All values below are estimates from a machine-learned model of what the named method would give, not calculations or measurements. Some random noise has been added.

The neutral binding energy (referenced to the two isolated neutral defects, positive if pairing is favoured) for a vacant O site in crystalline InGaZnO4, with Ga and Zn ordered in rows after capturing interstitial B, according to estimated HSE06, is 0.24 eV.
In this work, the binding energy (cost of moving the two defects far apart, all species neutral) for a complex of interstitial C and the H_F substitutional defect at nearest-neighbour separation in CaF2 at the estimated HSE06 level is about 2.53 eV.
Applied to a pair of adjacent defects in BN (P63/mmc) comprising a single Cr interstitial and P occupying one N site, estimated HSE06 gives the binding energy (neutral pair relative to its separate neutral parts, positive if bound) as 0.5 eV.
Estimated HSE06 | the O_Mo substitutional defect directly beside an added Au atom on top of the layer in monolayer MoTe2 | binding energy (cost of moving the two defects far apart, all species neutral) | 1.8 eV
The estimated HSE06 value of the pair binding energy (energy of the isolated neutral defects minus that of the neutral pair) for one Ni atom in place of a host Al atom as a nearest neighbour of interstitial Mo in AlAs is 1.6 eV.
This section concerns Ge on the Zr sublattice and Ca occupying one Zr site in adjacent positions in the zircon, ZrSiO4 lattice, whose association energy (energy released on pairing, with all species neutral) in estimated HSE06 is about 0.5 eV.
